Estimated by a model fitted to DFT

4H-SiC (space group P63mc), one Sc atom in place of a host Si atom in the first coordination shell of interstitial O
functional: surrogate HSE06
remark: shallow levels aren't counted
thermodynamic charge transition level (-1/-3) from the valence band: 2.93 eV

zinc-blende ZnS, one Nb atom in place of a host Zn atom adjacent to the Si-on-S substitution
functional: surrogate HSE06
remark: shallow levels aren't counted
thermodynamic charge transition level (+1/0) from the valence band: 1.01 eV

GeO2, Br on interstitial sites with charge +1, rutile
functional: ML-estimated r2SCAN
long-range migration barrier: 0.69 eV

monoclinic HfO2, Zr_Hf-Co_i complex
functional: ML-HSE06
binding energy (positive if they attract) (Zr_Hf(-1) + Co_i(-1) → Zr_Hf–Co_i(-2)): 0.15 eV

crystalline InGaZnO4, with Ga and Zn ordered in rows, nearest-neighbour configuration of an extra Mn atom between lattice sites and Al occupying one Zn site
functional: estimated HSE06
pair binding energy at total charge +4: -1.24 eV

bixbyite In2O3, substitutional Ti on the In site with the Na-on-In substitution as its nearest neighbour
functional: ML-estimated HSE06
binding energy (positive if they attract) (Fermi level at the conduction band's bottom): 1.05 eV

Ge (germanium), Li interstitial neighboring the vanadium interstitial
functional: estimated DFT-HSE06
binding energy (positive if they attract) (Fermi level at mid-gap): 0.1 eV

diamond cubic Si (space group Fd-3m), nearest-neighbor pair of an extra, interstitial Li atom and Cu in place of one Si atom
functional: ML-estimated HSE06
remark: shallow levels aren't counted
transition level above valence band (0/-1): 0.63 eV

zinc-blende GaP, Sn on Ga's site next to interstitial H
functional: surrogate HSE06
binding energy of the complex formed via Sn_Ga(+1) + H_i(-1) → Sn_Ga–H_i(0): 0.76 eV

HfZrO4 (space group Pc), substitutional O on the Hf site next to a single Ga atom replacing Hf, an ordered alloy
functional: surrogate HSE06
remark: shallow levels aren't counted
ε(-5/-6) referenced to the valence band edge: 5.37 eV

α-quartz SiO2 (space group P3221), single B atom replacing Si as a nearest neighbour of substitutional Sr on the Si site
functional: ML-HSE06
remark: shallow levels aren't counted
location of ε(-2/-3) above the valence band edge: 5.01 eV

Si3N4 (space group P63/m), migration of interstitial Pd, β-phase, charge +2
functional: ML-estimated HSE06
migration barrier: 0.42 eV

zinc-blende BN, Ag replacing a B atom next to Mg replacing a B atom
functional: ML-estimated HSE06
remark: shallow levels aren't counted
ε(0/-1) − E_V: 1.21 eV

θ-Al2O3, Ta on the Al sublattice in the first coordination shell of the Ti_Al substitutional defect
functional: ML-predicted HSE06
reaction energy gain for Ta_Al(+2) + Ti_Al(+1) → Ta_Al–Ti_Al(+3): -0.9 eV

ceria (CeO2), P_O-Zn_Ce pair
functional: estimated HSE06
E_B (neutral): 4.26 eV

wurtzite GaN (space group P63mc), Cd on Ga's site next to interstitial C
functional: ML-predicted HSE06
remark: shallow levels aren't counted
0/-1 transition level relative to the CBM (downward): 0.73 eV

TiN, H on Ti moving with a neighbouring V_Ti, rock-salt
functional: ML-predicted r2SCAN
activation energy for migration: 2.46 eV

wurtzite AlN, W_Al substitutional defect next to substitutional Nb on the Al site
functional: surrogate HSE06
binding energy (positive if they attract) (Nb_Al(0) + W_Al(-1) → Nb_Al–W_Al(-1)): 1.22 eV

molybdenite (MoS2) (space group P63/mmc), V_Mo vacancy paired with an extra, interstitial chlorine atom
functional: surrogate HSE06
energy gain upon v_Mo(-1) + Cl_i(+1) → v_Mo–Cl_i(0): 2.1 eV

TiO2 (space group I41/amd), Ge on interstitial sites with charge 0, anatase
functional: ML-r2SCAN
migration barrier: 1.04 eV

ZrSiO4 (space group I41/amd), Ba on Si's site next to interstitial Zr
functional: ML-HSE06
binding energy of the pair in charge state -1: 1.74 eV

diamond, complex of a cobalt interstitial and an extra, interstitial oxygen atom
functional: surrogate HSE06
binding energy of the +1 complex: 1.14 eV

HfSiO4, +4 state of Pd atom at an interstitial site, zircon-type
functional: ML-predicted r2SCAN
energy barrier for diffusion (excluding formation): 1.18 eV

ZnSe (space group F-43m), Co_i in charge state 0, zinc-blende
functional: surrogate HSE06
migration barrier: 0.27 eV